Estimates, from a fitted model

For each compound: ML-estimated thermal conductivity [W/(m K)]; ML-estimated Vickers hardness [GPa]; ML-estimated Debye temperature θ_D [kelvins]
Ca4.9Tb0.1As3O12F | 2.16 4.4 454
Mg2Si0.7Ge0.3 | 3.99 5.4 538
Zr2Y2O7 (#227) | 2.18 12 579
Cd2GePbS5 | 0.70 2.1 210
LaZn0.6Sb1.11Yb0.89 (P4/nmm) | 1.05 3.0 208
Sm6TeO12 | 2.19 9 421
Rb3Bi2I6Cl3 | 0.236 0.52 122
VCsS3 | 0.89 1.4 164